Neural-network predictions for materials that may not exist:

Sr₃Pb₄S₇ [R3] | ML-r2SCAN+rVV10 | E_coh 4.24 eV/atom
Ce₃BiTe₂ [P-3m1] | ML-DFT (r2SCAN) | E_coh 4.71 eV/atom
Mo3Cr2PdB4 [Pm] | ML-DFT (r2SCAN) | E_coh 5.61 eV/atom
BiCu₃SnS₄ [P3] | ML-r2SCAN+rVV10 | E_coh 3.74 eV/atom
NbGaCu10Pd12 [P-421m] | ML-DFT (r2SCAN) | E_coh 4.28 eV/atom
Ti₂Al₃Pd₄Pt₄ [P-1] | ML-DFT (r2SCAN) | E_coh 5.47 eV/atom
Zr₂Zn₃In [Fmmm] | ML-DFT (r2SCAN) | E_coh 3.35 eV/atom
ordered Cs₁.₅K₀.₅RuO₄ [P-3m1] | ML-DFT (r2SCAN) | E_coh 4.18 eV/atom
Mg₃Se₂S [Cc] | ML-r2SCAN+rVV10 | E_coh 3.83 eV/atom
Sc₈AsTe₄Se₃ [R-3m] | ML-r2SCAN+rVV10 | E_coh 5.00 eV/atom
Fe₂RhZn₈ [C2/m] | ML-DFT (r2SCAN) | E_coh 2.50 eV/atom
ScLaPt₂ [Cmcm] | ML-DFT (r2SCAN) | E_coh 6.09 eV/atom